Estimates, from a fitted model

Columns: ML-estimated enthalpy of formation [eV/at.]; ML-estimated thermal expansion coefficient α [×10⁻⁶ K⁻¹]; ML-estimated highest phonon frequency [cm⁻¹]; ML-estimated characteristic Debye temperature [K]; ML-estimated bulk modulus [GPa]
NaRhF4 | -2.23 20.2 574 341 57
KIF2 | -1.95 38.8 391 170 18.7
Y2FeO4 | -3.21 7.1 658 447 142
KGdMnO4 | -2.68 12.5 657 448 113
Ta5O9 | -2.78 4.4 732 470 251
Yb8Ag2Se3O10 | -2.82 11.4 506 293 120
PrHo3S6 | -2.36 11.3 341 281 78
LiHg2 | -0.33 39.3 214 143 37.5
Cu3AuTe2 | -0.12 14.8 199 184 61
IrSeO5 | -0.72 13.5 945 296 55
NbPd | -0.32 9.2 226 338 198
TiAlPt2 | -0.91 12.1 288 237 202
Fe2O4S [P2/c] | -1.46 12.0 1058 390 65
SbF5 | -2.26 26.0 745 234 14.2
MnAg7 | 0.02 19.4 178 218 93
Cs2Mn3Zn2S6 | -1.21 16.8 375 222 29.8
Fe6Se | -0.06 12.0 317 352 121
PNClF7 | -1.71 32.0 1554 189 8.9
Ba1.812H2.618Br0.95Cl0.05 | -1.21 20.6 916 227 28.8
NaMg | 0.02 46.8 226 248 15.4
HoTeF [Pnma] | -2.82 12.9 313 232 57
Li2Cu6Pb3S13 | -0.44 11.7 433 248 58
Co2SO5 | -1.48 10.8 1228 430 78
Ti2N2O | -2.05 7.2 771 628 197
I3N [R-3] | 0.35 39.6 795 102 8.6
NbAl8 | -0.23 15.3 370 495 97
BiAlO2 | -2.23 9.6 699 370 145
LaNi | -0.27 14.0 154 170 53
LaTlO3 [Pnma] | -2.30 10.4 575 320 132
Mg2SiS4 | -1.37 11.8 558 420 60
H10Pb6O | 0.07 26.2 1764 139 18.7
MgAgO3 | -1.23 10.8 641 458 126